Machine-learning estimates, not calculations

| compound | theory | remark | work of separation [J/m²] |
|---|---|---|---|
| P6$_{3}$/mmc Zr(0001)/R$\bar{3}$m Bi$_{2}$Te$_{2}$Se(0001) | ML-estimated r²SCAN+rVV10 | this method failed a lab check: work of separation | 1.67 |
| R$\bar{3}$m As(0001)/Pnnm Bi$_{2}$O$_{2}$S(011) | ML-estimated r²SCAN+rVV10 | this method failed a lab check: work of separation | 0.35 |
| Tl(0001) on Sr-ended SrZrO3(101) (orthorhombic perovskite structure) | ML-estimated r²SCAN+rVV10 | this method failed a lab check: a work of adhesion's change between two substrates | 0.62 |
| P63mc AlN(11-20) on Cmcm CsCuO(100) | ML-estimated r²SCAN+rVV10 | - | 1.36 |
| Fm$\bar{3}$m NdTe(100)/P$\bar{3}$m1 ZrS$_{2}$(0001) | ML-estimated r²SCAN+rVV10 | this method failed a lab check: work of separation | 1 |
| Pnma IrSi(101)/P6$_{3}$/mmc Nb$_{2}$AlC(0001) | ML-estimated r²SCAN+rVV10 | - | 4.89 |
| R$\bar{3}$m TlSbTe$_{2}$(10$\bar{1}$4)/Fm$\bar{3}$m CaF$_{2}$(110) | ML-estimated r²SCAN+rVV10 | - | 0.3 |
| P$\bar{6}$2m Pd$_{2}$Ge(11$\bar{2}$1)/P6$_{3}$/mmc Mg(10$\bar{1}$1) | ML-estimated r²SCAN+rVV10 | - | 2.32 |
| Fm$\bar{3}$m Au(111)/F$\bar{4}$3m YPtSb(110) | ML-estimated r²SCAN+rVV10 | this method failed a lab check: work of separation | 2.1 |
| Im$\bar{3}$m Li(100)/P6/mmm SrPd$_{5}$(11$\bar{2}$1) | ML-estimated r²SCAN+rVV10 | - | 2.39 |
| Fm$\bar{3}$m NiSi$_{2}$(110)/R$\bar{3}$m PtTe(0001) | ML-estimated r²SCAN+rVV10 | - | 0.71 |
| P6$_{3}$/mmc Ru(0001)/I$\bar{4}$2m V$_{3}$S(110) | ML-estimated r²SCAN+rVV10 | - | 4.38 |